{"formula": "C18H16Br2N4Pt", "sg": "P-1, no. 2", "xc": "ML-r2SCAN meta-GGA", "r2SCAN gap without the coupling [eV]": 2.16}
{"formula": "Zr3Ti2Rh3", "sg": "Immm, no. 71", "xc": "ML-r2SCAN meta-GGA", "plasmonic quality −ε1/ε2 at 633 nm": 0.28}
{"formula": "CsRb5S7", "sg": "P21/m, no. 11", "xc": "ML-r²SCAN shifted to the HSE06 gap", "refractive index at 589 nm": 1.93}
{"formula": "Ti2Cu2Si16GeIr12", "sg": "P1", "xc": "ML-r2SCAN meta-GGA", "elastic constant (C12) [GPa]": 145}
{"formula": "Sr2SiO4 (strontium orthosilicate)", "sg": "C2/c, no. 15", "xc": "ML-r2SCAN meta-GGA", "vibrational free energy (298 K) [meV/atom]": 38}
{"formula": "SrY3Al2(101) surface", "sg": "Pnma, no. 62", "xc": "ML-r2SCAN meta-GGA", "tensile surface stress averaged over directions [N/m]": 0.66}
{"formula": "Au8Zn3Si2", "sg": "Cmmm, no. 65", "xc": "ML-r2SCAN meta-GGA", "interband ε2 (1.25 eV)": 32.3}
{"formula": "RhTe2", "sg": "C2", "xc": "ML-r²SCAN+rVV10", "cohesive energy [eV/atom]": 4.02}